| Formula | Symmetry | Case | Method | Energy to exchange two nearby atoms [eV] |
|---|---|---|---|---|
| Mn2RhGe | F-43m | Rh and Mn on each other's sites, charge: 0 | ML-r2SCAN | 0.08 |
| TiMnB4 | P6/mmm | Mn and B on each other's sites, charge: 0 | ML-r2SCAN | 5.08 |
| Li2GaRhTi2O8 | #36 | Ga and Li on each other's sites, charge: 0 | ML-r2SCAN+U | 0.89 |
| Fe3Ta | P63/mmc | Fe and Ta on each other's sites, charge: 0 | ML-r2SCAN | 0.73 |